At the ML-r2SCAN+rVV10 level, amorphous Ta75Hf15Zr10 oxide (remark: a learned potential made the glass) shows a formation energy of -3.18 eV/atom.

At the ML-r2SCAN+rVV10 with HSE06 band edges level, W (110) bonded to diamond-type C (111) shows a φ_Bn of 4.05 eV.

According to ML-r2SCAN+rVV10 with HSE06 band edges, fluorine incorporated on the selenium sublattice in AgBi₂Se₃Cl in P2₁/m (at the allowed chemical potentials that minimize its formation energy) (remark: further charges may be stable) has a formation energy for E_F in the middle of the band gap of 0.62 eV.

At the ML-r2SCAN+U level, CaCoAs2O7 in P21/c shows an effective mass of a hole (m*_h) of 22.4 m₀.

At the ML-HSE06 level, Mg₃ScN₃ in P2/m shows a predicted bandgap of 2.52 eV.

According to ML-r2SCAN, amorphous cobalt-titanium-aluminum-tantalum (44 at.% Co, 24 at.% Ti, 19 at.% Al and 13 at.% Ta) (remark: a learned potential made the glass) has a dens. of 8.01 g/cm³.

According to ML-r2SCAN+U+rVV10, Li₂InMgCl₆ in P1̄ has an effective mass of a hole (m*_h) of 5.3 m₀.

At the ML-HSE06 level, a neutral oxygen-site vacancy in NaAgO in I4/mmm (under oxygen-rich conditions) shows an E_f of 2.80 eV.

According to ML-r2SCAN+rVV10 with HSE06 band edges, Sn(100) on In2O3(110) (bixbyite structure) has a φ_Bn of -0.28 eV.

At the ML-r2SCAN+rVV10 level, a (101)-oriented La₂In₈Ga surface in P4/mmm shows a WF of 3.82 eV.

At the ML-r2SCAN+rVV10 level, La₂NiBiS₂ in P3 shows an intraband plasma frequency of 1.54 eV.

At the ML-r2SCAN+rVV10 level, P21/c ZrO2(11-1) on Pmn21 Cu2HgSiSe4(010) (remark: this method failed a lab check) shows an ideal work of separation of 0.51 J/m².

According to ML-r2SCAN, the (100) surface of K2Na3InO4 in Pnnm (from the bulk band edges) has a valence band maximum below the vacuum level of 3.43 eV.

According to ML-r2SCAN+rVV10, non-crystalline In₃₂Te₄.₇La₂.₃O₆₀.₉ (remark: a learned potential made the glass) has a Young's modulus (Y) of 95 GPa.

At the ML-r2SCAN level, Ti₂O in Cmce shows an intraband plasma frequency of 3.15 eV.

At the ML model of a dielectric-dependent hybrid+SOC level, PbSnO3/YScO3 on Sr0.5Pb0.5HfO3(001) (remark: this method failed a lab check) shows a conduction band discontinuity ΔE_c (positive if higher in YScO₃) of 2.81 eV.